Surrogate-model predictions

{"compound": "P4/mmm FeNi(101) on I4/mmm Mn2Au(001)", "method": "ML-estimated r²SCAN+rVV10", "interfacial work of separation [J m⁻²]": 3.55}
{"compound": "P6₃/mmc Zr₂InN(0001) with a P6₃/mmc Ti₃SiC₂(0001) overlayer", "method": "ML-estimated r²SCAN+rVV10", "interfacial work of separation [J m⁻²]": 4.48}